Estimates, from a fitted model

# ML-estimated thermal conductivity [W/(m K)]; ML-estimated melting point [K]
Li3MgP2HO8 is 2.15 1163
Yb0.008Gd0.012MgGeN2O0.03 is 18.8 1926
KTbTe2 is 1.85 1577
BaHg2TeO6 is 1.46 1305
DyCo4Sb12 is 4.16 1215
CuCr1.04Sn0.96S4 is 1.30 1232
BrCl3 (bromine trichloride) is 1.06 201
Ba0.08Mg0.92Se is 2.15 1621
Pb0.6Sn0.4S is 0.54 1074
EuZn2Bi2 is 2.30 1060
Lu0.9Y0.1F3 is 2.92 1460
In1.46Rb0.54CuS3.5 is 1.10 1165
Pr3Tm2Nb3O15 is 1.52 2104
CdSe3As (R-3) is 1.02 845
KGaS2 (potassium gallium disulfide) is 2.77 1174
Er1.52Ga0.48CuO3.5 is 2.45 1782
Tb0.25Gd0.75I3O9 is 1.24 927
Nd6Ni(SnS7)2 is 0.96 1545
MgH4SO6 is 1.86 680
Mn2RuO4 is 4.13 1598
SnC (tin monocarbide) is 161 1450
BaMgGeO4 is 2.49 1816
Br16Co2Te3 is 0.59 503
Ni4CaP2 is 18.7 1521